Machine-learning estimates, not calculations

When the molybdenum-aluminum pair (Mo_In–Al_In) in c-diindium trioxide is calculated with ML-predicted HSE06 (remark: shallow levels aren't counted), the triple donor level (+3/+2) below Ec is 0.91 eV.
When the calcium-carbon pair (Ca_Ga–C_Ga) in beta-gallium sesquioxide is calculated with ML-predicted HSE06 (remark: shallow levels aren't counted), the donor level (+1/0) below Ec is 3.21 eV.
When the complex formed by a substitutional vanadium impurity at the carbon site and a substitutional phosphorus impurity at the carbon site in 4H-carborundum [P63mc] is calculated with surrogate HSE06 (remark: shallow levels aren't counted), the double donor level (+2/+1) below Ec is 1.61 eV.
When Sb on Ge's site next to interstitial Co in alpha-quartz GeO2 [P3121] is calculated with estimated HSE06 (remark: shallow levels aren't counted), the donor level (+1/0) below Ec is 1.46 eV.
When the hafnium-barium pair (Hf_i–Ba_Hf) in monoclinic hafnium(IV) oxide [P21/c] is calculated with surrogate HSE06 (remark: shallow levels aren't counted), the donor level (+1/0) below Ec is 1.48 eV.
We ran ML-predicted HSE06 on the strontium-phosphorus pair (Sr_Si–P_Si) in low quartz (silicon(IV) oxide) (remark: shallow levels aren't counted) and found that its transition level (−1/−3) below Ec is 0.43 eV.
When the tantalum-lithium pair (Ta_Sc–Li_Sc) in bixbyite scandium sesquioxide is calculated with surrogate HSE06 (remark: shallow levels aren't counted), the double donor level (+2/+1) below Ec is 5.02 eV.
When the phosphorus-oxygen pair (P_N–O_N) in wurtzite aluminium nitride is calculated with estimated HSE06 (remark: shallow levels aren't counted), the triple donor level (+3/+2) below Ec is 5.5 eV.
We ran ML-predicted HSE06 on a vacancy of N next to interstitial Cl in BN [F-43m] (remark: shallow levels aren't counted) and found that its donor level (+1/0) below Ec is 2.58 eV.